# A fitted model's guesses for possibly hypothetical materials (not simulated directly)

According to ML-r²SCAN+rVV10, the (0001) face of CaAl7GaGeTe7 in R-3 has a γ_surf of 0.25 J m-2.